Estimates, from a fitted model

# ML-estimated bandgap [electron volts]; ML-estimated highest zone-center phonon frequency [cm⁻¹]
Ce0.9Y0.1O1.915 (Fm-3m) 3.20 520
SrNb<sub>0.98</sub>Zn<sub>0.02</sub>O<sub>2</sub>N 1.97 790
CdICl 4.20 210
Y<sub>1.5</sub>Bi<sub>0.5</sub>NiMnO<sub>6</sub> 1.54 670
Be<sub>2</sub>CaAl<sub>2</sub>As<sub>4</sub> 1.19 520
CuH<sub>7</sub>C<sub>2</sub>Se<sub>3</sub>NO<sub>8</sub> 2.89 3200
CuAl<sub>0.95</sub>Au<sub>0.05</sub>Br<sub>4</sub> 4.05 390
Mn<sub>0.1</sub>Zn<sub>0.9</sub>Se 2.76 250
BaCdF<sub>4</sub> 6.92 400
Cs<sub>2.85</sub>Rb<sub>0.15</sub>Fe<sub>2</sub>F<sub>9</sub> 3.71 580
Ga<sub>0.05</sub>Al<sub>0.95</sub>As 2.24 380
TbAsSe<sub>3</sub> 1.12 240
LiH<sub>3</sub>C<sub>3</sub>N<sub>3</sub>ClO<sub>2.4</sub>Se<sub>0.6</sub> (R3m, #160) 4.55 3300
Ba<sub>0.84</sub>Sr<sub>1.16</sub>ZnWO<sub>6</sub> 3.59 850
Gd₂TiZnS₆ 1.10 380
KSbTe<sub>2</sub> 0.50 160
Pb0.9Sn0.06Se0.94Te0.1 (Fm-3m) 0.18 62
ZnW<sub>0.7</sub>Mo<sub>0.3</sub>O<sub>4</sub> 3.32 930
K<sub>2</sub>Mg<sub>3</sub>Ge<sub>2</sub>S<sub>8</sub> 3.38 450
GaSe<sub>8</sub>Sn<sub>2</sub>Sr<sub>3</sub> 1.81 270
BaGd2O4 4.92 590
BaAu2Se2 2.19 220
Bi<sub>2</sub>S<sub>1.64</sub>Se<sub>1.36</sub> 0.67 250
CaMg<sub>1.2</sub>Zn<sub>0.8</sub>N<sub>2</sub> 2.58 590
Cs<sub>0.8</sub>K<sub>0.2</sub>YTe<sub>3</sub>O<sub>8</sub> (R-3, #148) 3.48 790
BaNaSbTe<sub>3</sub> 1.06 180
RbTm<sub>2</sub>Cu<sub>2.96</sub>Ag<sub>0.04</sub>Se<sub>5</sub> 1.67 220
NaSnAsS<sub>5</sub> (P2<sub>1</sub>/c, #14) 2.13 420
ZnSiSb<sub>2</sub> 1.18 350
CdAs<sub>4</sub> 0.71 270
NaGaSe<sub>2</sub> 2.93 260
Cd<sub>3</sub>Sb<sub>2</sub>S<sub>7</sub> 1.97 350